Formula & Space group & Case & Theory & Remark & Result \\
\hline
rhombohedral CuFe₈ (10-10) & R-3 & - & ML-r²SCAN & - & work function Φ 4.2 eV \\
CaTiO₃ (001) (Pnma) grown on InGaAs₂ (100) (P-4m2) [zincblende (110)], fit 3 & - & - & ML-r2SCAN+rVV10 with HSE06 band edges & - & band offset VBM(CaTiO₃) − VBM(InGaAs₂) -3.6 eV \\
triclinic YAmV₄CdO₁₄ & P-1 & - & ML-r²SCAN & - & ΔHf -2.8 eV per atom \\
Hf₀.₆₃Lu₀.₂₂La₀.₁₅OxNy glass (N/(N+O) = 0.5) & - & - & ML-r2SCAN+rVV10 & a learned potential made the glass & density ρ 9.3 g/cm³ \\
tetragonal RbF₂ (110) & I4/mmm & - & ML-r²SCAN & - & ionization potential (IP) 7.0 eV \\
hexagonal KVO₂ & P6₃/mmc & temperature: 300 & ML-r²SCAN & - & isotropic average of the lattice thermal conductivity tensor at 300 K without isotopic disorder (phonon Boltzmann equation, r2SCAN meta-GGA) 18 W/(m K) \\
Ag (111) deposited on SnO₂ (100) & - & - & ML-r2SCAN+rVV10 with HSE06 band edges & - & electron injection barrier -0.6 eV \\
Pd5P & C2/m & - & ML-r²SCAN & - & ωp 4.2 eV \\
hexagonal ThNbAg₇P₂S₁₂ & P-6 & neutral Ag vacancy defect, Ag-rich & ML-r²SCAN & - & formation energy E_f 0.1 eV \\
monoclinic AgCuCO₃ & P2₁/c & Cu-on-Ag antisite defect & ML-r2SCAN with HSE06 band edges & further charges may be stable & charge-state transition level (0/+1) referenced to the VBM 0.5 eV \\
Pt (111) deposited on Zr-terminated Zr₂SnC (0001) & - & - & ML-r2SCAN+rVV10 & this method failed a lab check & interfacial work of separation 5.9 J m-2 \\
Al₂₈Ga₂₅S₄₂Te₅ glass & - & - & ML-r2SCAN+rVV10 & a learned potential made the glass & elastic modulus (E) 63 GPa \\
In0.0625Al0.9375As0.3125Sb0.6875/Al0.875Ga0.125As0.6875Sb0.3125 on InAs(001) & - & - & ML-HSE06 with spin–orbit coupling & this method failed a lab check & band offset VBM(In₀.₀₆₂₅Al₀.₉₃₇₅As₀.₃₁₂₅Sb₀.₆₈₇₅) − VBM(Al₀.₈₇₅Ga₀.₁₂₅As₀.₆₈₇₅Sb₀.₃₁₂₅) 0.0 eV \\
tetragonal Cs₃Li₂NbO₂F₆ & I4/mcm & - & ML-r²SCAN & - & hole effective mass mh* 5 m_e \\
monoclinic Mn₈Zn₃Co₁₈As₂₀Ir₁₃ (13-1) & Pm & - & ML-r²SCAN & - & surface energy γ 1.3 J m-2 \\
amorphous Si68La32 oxide & - & - & ML-r2SCAN+rVV10 & a learned potential made the glass & formation energy per atom -3.3 eV per atom \\
Nb₆C₅ (021) (C2/m)/Cu₂CdSnS₄ (001) (I-42m) & - & - & ML-r2SCAN+rVV10 & this method failed a lab check & interfacial work of separation 2.3 J m-2 \\
ZnO (0001)–LaH₂ interface & - & - & ML-r2SCAN with HSE06 band edges & this method failed a lab check & electron injection barrier -0.5 eV \\
Al₀.₆₄Y₀.₂₇Hf₀.₀₉O₁.₅₄₅ glass & - & - & ML-r²SCAN & a learned potential made the glass & ε(0) 12 \\
W₃Ga on a-Al₂O₃ & - & - & ML-r²SCAN & a learned potential made the glass; this method failed a lab check & eWF 4.1 eV \\
tetragonal Mg₂Rh₅GeAs₂ (110) & P4/mbm & - & ML-r²SCAN & - & work function Φ 4.3 eV \\
1L ZrS₃/RuAl (110) & - & - & ML-r2SCAN+rVV10 with HSE06 band edges & this method failed a lab check & electron injection barrier 0.2 eV \\
GdVO₄ (100) (I4₁/amd)/La₂O₂S (0001) (P-3m1) & - & - & ML-r2SCAN+rVV10 & this method failed a lab check & interfacial work of separation 1.1 J m-2 \\
amorphous SiO2/HfO2 with an oxide layer of 50% Eu and 50% Ga & - & - & ML-r²SCAN & a learned potential made the glass; this method failed a lab check; the HfO2 is largely crystalline & threshold voltage shift -0.22 V \\
CaMgAl2Te2S3 & P3m1 & (0001) surface & ML-r2SCAN+rVV10 & - & ionization potential (IP) 5.5 eV \\
CoSn3Ge8Te12 & P1 & - & ML-optB86b-vdW & - & ΔHf -0.1 eV per atom \\
MnF₂ (100) (P4₂/mnm)/BiAlO₃ (11-20) (R3c) & - & - & ML-r2SCAN+rVV10 & this method failed a lab check & interfacial work of separation 1.6 J m-2 \\
TaN (11-20) (P-6m2)/RbO (011) (Immm) & - & - & ML-r2SCAN+rVV10 with HSE06 band edges & this method failed a lab check & electron injection barrier 2.3 eV \\
As2Te3 & C2/m & Bi on Te's site, in the growth that favours it most & ML-r2SCAN+rVV10 with HSE06 band edges & further charges may be stable & midgap formation energy 0.7 eV \\
Co₃Mo on a-HfO₂ & - & - & ML-r²SCAN & a learned potential made the glass; this method failed a lab check & eWF 4.2 eV \\
Ge₅₁S₂₃Sb₁₅Si₁₁ glass & - & - & ML-HSE06 & a learned potential made the glass & predicted electronic band gap ignoring tail states 1.5 eV \\
tetragonal La₂RhZn₃Si₄ & P-4m2 & - & ML-r²SCAN & - & bulk modulus 102 GPa \\